Rough figures, taken from calculations and perturbed at random

Compound & Space group & Case & Theory & Remark & Result \\
\hline
3C-SiC & F-43m & B on Si's site next to P on Si's site & approximate HSE & - & E$_{bind}$ (positive = bound) for neutral defects 3.17 eV \\
monoclinic ZrO$_2$ & P2$_1$/c & H-Hf pair (H$_{\mathrm{i}}$–Hf$_{\mathrm{Zr}}$) & approximate HSE & - & E$_{bind}$ (positive = bound) for neutral defects -0.5 eV \\
quartz (SiO$_2$) & P3$_2$21 & Ga-Al pair (Ga$_{\mathrm{Si}}$–Al$_{\mathrm{Si}}$) & approximate HSE & - & E$_{bind}$ (positive = bound) for E$_F$ at the CBM -1.45 eV \\
zinc-blende GaAs & F-43m & As on Ga's site next to O on As's site & approximate HSE & - & E$_{bind}$ (positive = bound) for neutral defects 2 eV \\
GaN & - & Si-Si pair (Si$_{\mathrm{Ga}}$–Si$_{\mathrm{Ga}}$) & approximate HSE & - & E$_{bind}$ (positive = bound) for neutral defects -0.95 eV \\
theta-Al$_2$O$_3$ & - & N-N pair (N$_{\mathrm{O}}$–N$_{\mathrm{O}}$) & approximate HSE & - & E$_{bind}$ (positive = bound) for (N$_{\mathrm{O}}$-N$_{\mathrm{O}}$) (q = 0) from N$_{\mathrm{O}}$ (q = 0) + N$_{\mathrm{O}}$ (q = 0) 2.19 eV \\
ZnSe & - & vacancy-In pair (V$_{\mathrm{Zn}}$–In$_{\mathrm{Zn}}$) & approximate HSE & the host may rearrange around In_Zn–v_Zn(+1); the host may rearrange around v_Zn(+1) & E$_{bind}$ (positive = bound) for E$_F$ at the VBM -0.14 eV \\
monoclinic Ga$_2$O$_3$ & - & vacancy-Ge pair (V$_{\mathrm{O}}$–Ge$_{\mathrm{Ga}}$) & approximate HSE & - & E$_{bind}$ (positive = bound) for neutral defects 0.48 eV \\
monoclinic HfZrO$_4$ & Pc & Ti-Al pair (Ti$_{\mathrm{Hf}}$–Al$_{\mathrm{Zr}}$), ordered alloy & approximate HSE & - & E$_{bind}$ (positive = bound) for (Al$_{\mathrm{Zr}}$-Ti$_{\mathrm{Hf}}$) (q = 0) from Al$_{\mathrm{Zr}}$ (q = 0) + Ti$_{\mathrm{Hf}}$ (q = 0) 0.18 eV \\
monoclinic HfO2 & P21/c & Nb on Hf's site next to S on O's site & approximate HSE & a level of Nb_Hf–S_O may be missing & E$_{bind}$ (positive = bound) for (Nb$_{\mathrm{Hf}}$-S$_{\mathrm{O}}$) (q = +1) from Nb$_{\mathrm{Hf}}$ (q = +1) + S$_{\mathrm{O}}$ (q = 0) 0.46 eV \\
Si & - & B-B pair (B$_{\mathrm{Si}}$–B$_{\mathrm{Si}}$) & approximate HSE & - & E$_{bind}$ (positive = bound) for neutral defects -0.58 eV \\
hexagonal La$_2$O$_3$ & - & N-Ge pair (N$_{\mathrm{O}}$–Ge$_{\mathrm{La}}$) & approximate HSE & the host may rearrange around Ge_La–N_O(-2) & E$_{bind}$ (positive = bound) for (Ge$_{\mathrm{La}}$-N$_{\mathrm{O}}$) (q = -2) from Ge$_{\mathrm{La}}$ (q = -1) + N$_{\mathrm{O}}$ (q = -1) 0.27 eV \\
cubic C & Fd-3m & Ge-B pair (Ge$_{\mathrm{C}}$–B$_{\mathrm{C}}$) & approximate HSE & - & E$_{bind}$ (positive = bound) for (B$_{\mathrm{C}}$-Ge$_{\mathrm{C}}$) (q = +1) from B$_{\mathrm{C}}$ (q = -1) + Ge$_{\mathrm{C}}$ (q = 0) + 2 h⁺ 1.33 eV \\
MgO & - & H-vacancy pair (H$_{\mathrm{i}}$–V$_{\mathrm{O}}$) & approximate HSE & the atom fills the vacancy & E$_{bind}$ (positive = bound) for neutral defects 2.98 eV \\
bixbyite In$_2$O$_3$ & - & F-Sn pair (F$_{\mathrm{i}}$–Sn$_{\mathrm{In}}$) & approximate HSE & F_i can rearrange into a lower defect & E$_{bind}$ (positive = bound) for (Sn$_{\mathrm{In}}$-F$_{\mathrm{i}}$) (q = 0) from Sn$_{\mathrm{In}}$ (q = +1) + F$_{\mathrm{i}}$ (q = -1) 0.71 eV \\
GaP & - & H-H pair (H$_{\mathrm{i}}$–H$_{\mathrm{i}}$) & approximate HSE & - & E$_{bind}$ (positive = bound) for neutral defects 2.96 eV \\
wurtzite ZnO & P63mc & Na on Zn's site next to interstitial Li & approximate HSE & a level of Na_Zn may be missing & E$_{bind}$ (positive = bound) for neutral defects 3.28 eV \\
InP & - & Si-Be pair (Si$_{\mathrm{In}}$–Be$_{\mathrm{In}}$) & approximate HSE & - & E$_{bind}$ (positive = bound) for neutral defects 1.75 eV \\
zinc-blende ZnS & F-43m & Cl-Ag pair (Cl$_{\mathrm{S}}$–Ag$_{\mathrm{Zn}}$) & approximate HSE & - & E$_{bind}$ (positive = bound) for E$_F$ at the CBM 0.66 eV \\
AlN & - & Y-Sc pair (Y$_{\mathrm{Al}}$–Sc$_{\mathrm{Al}}$) & approximate HSE & - & E$_{bind}$ (positive = bound) for neutral defects 0.19 eV \\
C-type Sc$_2$O$_3$ & - & Zr-Si pair (Zr$_{\mathrm{Sc}}$–Si$_{\mathrm{Sc}}$) & approximate HSE & - & E$_{bind}$ (positive = bound) for (Si$_{\mathrm{Sc}}$-Zr$_{\mathrm{Sc}}$) (q = -2) from Si$_{\mathrm{Sc}}$ (q = -1) + Zr$_{\mathrm{Sc}}$ (q = -1) 0.09 eV \\
h-BN & P63/mmc & B on N's site next to Mg on B's site & approximate HSE & - & E$_{bind}$ (positive = bound) for neutral defects 3.04 eV \\
tungstenite (WS$_2$) & P6$_3$/mmc & H-Re pair (H$_{\mathrm{i}}$–Re$_{\mathrm{W}}$) & approximate HSE & the donor level of Re_W is probably too deep & E$_{bind}$ (positive = bound) for (Re$_{\mathrm{W}}$-H$_{\mathrm{i}}$) (q = +2) from Re$_{\mathrm{W}}$ (q = +1) + H$_{\mathrm{i}}$ (q = +1) -0.21 eV \\
tetragonal ZrSiO$_4$ & I4$_1$/amd & H-vacancy pair (H$_{\mathrm{i}}$–V$_{\mathrm{Si}}$) & approximate HSE & the host may rearrange around v_Si–H_i(0); the host may rearrange around v_Si(-1); v_Si can rearrange into a lower defect & E$_{bind}$ (positive = bound) for (V$_{\mathrm{Si}}$-H$_{\mathrm{i}}$) (q = 0) from V$_{\mathrm{Si}}$ (q = -1) + H$_{\mathrm{i}}$ (q = +1) 2.26 eV \\